Output of a DFT surrogate for real and hypothetical materials:

| Compound | Space group | System | Functional | Migration barrier [eV] |
|---|---|---|---|---|
| NiMn₅O₁₂ | C2/m, #12 | migration of the manganese vacancy, ion charge: 3, path: the easiest | ML-r²SCAN+U on a learned potential's paths | 2.35 |
| GeSb₂S₄ | R-3m, #166 | migration of the germanium vacancy, ion charge: 2, path: the easiest | ML-HSE06 on a learned potential's paths | 1.05 |
| Na₂FeSc₃O₇ | P6₃/mmc, #194 | migration of the scandium vacancy, ion charge: 2, path: the easiest | ML-r²SCAN+U on a learned potential's paths | 1.86 |
| BiSiS₃ | R-3, #148 | migration of the sulfur vacancy, ion charge: -2, path: the easiest | ML-r²SCAN+rVV10 on a learned potential's paths | 1.01 |
| Ta₆ReAu | C2, #5 | interstitial gold (Auᵢ) diffusion, path: the easiest | ML-r²SCAN on a learned potential's paths | 0.61 |
| Ti₇ZrO₁₆ | I-4m2, #119 | migration of the oxygen vacancy, ion charge: -2, path: the easiest | ML-HSE06 on a learned potential's paths | 0.69 |
| double perovskite calcium magnesium tungstate | - | migration of the magnesium vacancy, ion charge: 2, path: the easiest | ML-HSE06 on a learned potential's paths | 3.52 |
| potassium trisulfide (K₂S₃) | Cmc2₁, #36 | interstitial potassium (Kᵢ) diffusion, ion charge: 1, path: the easiest | ML-r²SCAN+rVV10 on a learned potential's paths | 0.22 |
| zinc oxide (ZnO) | P6₃mc, #186 | interstitial zinc (Znᵢ) diffusion, ion charge: 2, path: the easiest | ML-r²SCAN on a learned potential's paths | 0.32 |
| SrS | Fm-3m | Sr migration by the interstitial mechanism, charge: 2, path: the easiest | ML-HSE06 on a learned potential's paths | 0.93 |
| Se₂Al | P6₃/mmc, #194 | interstitial selenium (Seᵢ) diffusion, path: the easiest | ML-r²SCAN on a learned potential's paths | 0.39 |
| Si₂BBi | I-42d, #122 | migration of the bismuth vacancy, path: the easiest | ML-r²SCAN on a learned potential's paths | 2.09 |
| tungsten dioxide (WO₂) | P4₂/mnm, #136 | migration of the oxygen vacancy, path: the easiest | ML-r²SCAN+U on a learned potential's paths | 1.66 |
| Ru₄W₄CN₂ | P6₃/m, #176 | migration of the tungsten vacancy, path: the easiest | ML-r²SCAN on a learned potential's paths | 3.23 |
| MgTe | P63mc | Mg migration by the vacancy mechanism, charge: 2, path: the easiest | ML-r²SCAN+rVV10 on a learned potential's paths | 0.69 |
| L12 Ni₃Ga | - | migration of the nickel vacancy, path: the easiest | ML-r²SCAN on a learned potential's paths | 1.09 |
| ReAlGe | Cmcm, #63 | migration of the aluminum vacancy, ion charge: 2, path: the easiest | ML-r²SCAN on a learned potential's paths | 1.10 |
| KSbSe2 | C2/c | Sb migration by the interstitial mechanism, charge: 1, path: the easiest | ML-r²SCAN on a learned potential's paths | 0.39 |
| Sr₇TeSe₉ | Pnma, #62 | migration of the selenium vacancy, ion charge: -2, path: the easiest | ML-HSE06 on a learned potential's paths | 1.07 |
| Y₂CuAuO₄ | P-6m2, #187 | migration of the gold vacancy, ion charge: 2, path: the easiest | ML-HSE06 on a learned potential's paths | 1.09 |
| NaAu2PSe4 | I222 | P migration by the vacancy mechanism, charge: 2, path: the easiest | ML-HSE06 on a learned potential's paths | 1.07 |
| NaBaBP₂ | Fmmm, #69 | interstitial barium (Baᵢ) diffusion, ion charge: 3, path: the easiest | ML-HSE06 on a learned potential's paths | 0.49 |
| Ti₂Al₃Zn₃ | P3m1, #156 | migration of the zinc vacancy, path: the easiest | ML-r²SCAN on a learned potential's paths | 0.68 |
| BiGaO₃ | Pnma, #62 | migration of the oxygen vacancy, ion charge: -2, path: the easiest | ML-r²SCAN on a learned potential's paths | 0.54 |